Predictions of a model fitted to DFT for possibly hypothetical materials

| formula | space group | theory | remark | predicted minimum direct band gap [eV] |
|---|---|---|---|---|
| rhombohedral Ba2O8Pt3 | R-3m | ML-DFT-HSE06 | - | 2.44 |
| orthorhombic CsRbTe2 | Pmc21 | ML-r²SCAN+rVV10 | - | 1.25 |
| orthorhombic CrF6PbRb | Imma | ML-r²SCAN+U | - | 3.64 |
| HfTh3O8 | C2/c | ML-DFT-HSE06 | - | 5.86 |
| orthorhombic N4Ta2Zn | Pnma | ML-DFT-r2SCAN | - | 1.34 |
| CsK2TaO4 | I-42m | ML-DFT-HSE06 | - | 5.44 |
| orthorhombic AlCoF7Na2 | Imma | ML-DFT-HSE06 | - | 5.13 |
| hexagonal Cs3I9Rh2 | P63/m | ML-DFT-HSE06 | - | 1.81 |
| cubic F6HoLiRb2 | Fm-3m | ML-DFT-HSE06 | 4f levels left out | 9.32 |
| monoclinic AtCs2O6Rb3 | C2/m | ML-DFT-HSE06 | - | 2.62 |
| monoclinic BIn2S6Y | C2/c | ML-r²SCAN+rVV10 | - | 2.04 |
| Li2MnV(NbO4)2(OH)2 | P-1 | ML-r²SCAN+U | - | 1.51 |
| orthorhombic F4GdK | - | ML-DFT-HSE06 | - | 9.13 |
| monoclinic Al2SeTe2 | Pm | ML-DFT-HSE06 | - | 2.76 |
| tetragonal Ac2InO2ScTe4 | P4mm | ML-DFT-HSE06 | - | 1.12 |
| cubic Ba6O8Ru | Fm-3m | ML-r²SCAN+U | - | 0.72 |
| orthorhombic HfNa2O4Rb2 | Ibam | ML-r²SCAN+rVV10 | - | 3.67 |
| orthorhombic Cs2O6U | Immm | ML-DFT-HSE06 | - | 3.29 |
| monoclinic Al3PS3 | P21/m | ML-r²SCAN+rVV10 | - | 1.84 |
| monoclinic Nd4O9Sr3 | Cc | ML-DFT-HSE06 | 4f levels left out | 5.09 |
| rhombohedral FeGa2OP4YZn | R3m | ML-DFT-HSE06 | - | 1.14 |
| TlBiIn2I6 | R3 | ML-r²SCAN+rVV10 | - | 1.98 |
| triclinic F20ReSr2Zr3 | P1 | ML-DFT-HSE06 | - | 3.76 |
| AgCuInF6 | C2/c | ML-DFT-r2SCAN | - | 0.94 |